Machine-learning estimates for materials that may not exist (not calculations)

[an ML model of a dielectric-dependent hybrid + SOC] β-Al0.75Ga1.25O3/β-Al1.25In0.25Ga0.5O3 on β-InGaO3(010) (remark: this method failed a lab check): VBO (β-Al₀.₇₅Ga₁.₂₅O₃ relative to β-Al₁.₂₅In₀.₂₅Ga₀.₅O₃) = 0.2 eV
[ML-r2SCAN meta-GGA] AgBiMo₂O₈ [I4̄m2]: conduction-band effective mass = 1.3 m0
[ML-r2SCAN+rVV10] amorphous Sb₁₆C₅₂H₃₂ (at.%, ρ = 1.668 g/cm³) (remark: a learned potential made the glass): E_form = 0.2 eV per atom
[ML-r2SCAN+rVV10] As₂S₃ (2L) (remark: this method failed a lab check): work of adhesion (Wad) = 0.26 J/m^2
[ML-r2SCAN meta-GGA] MnHf₃S₆ [R3̄]: Drude plasma frequency = 2.4 eV
[ML-r2SCAN meta-GGA] Y₂GeO₅ (yttrium oxyorthogermanate) [C2/c], at 300 K: kL (no isotope scattering) = 3.2 W/mK
[an ML model of a dielectric-dependent hybrid + SOC] SrZrₓSn₁₋ₓO₃ (x = 0.75)/SrₓPb₁₋ₓZrO₃ (x = 0.5) interface, strained to LaAlO₃ (001) (remark: this method failed a lab check): CBO (Sr₀.₅Pb₀.₅ZrO₃ relative to SrZr₀.₇₅Sn₀.₂₅O₃) = -0.9 eV
[ML-r2SCAN+rVV10] hexagonal Ru(0001)/rhombohedral Pd₂₀Te₇(011̄2) (remark: this method failed a lab check): ideal work of separation (W_sep) = 3.2 J/m^2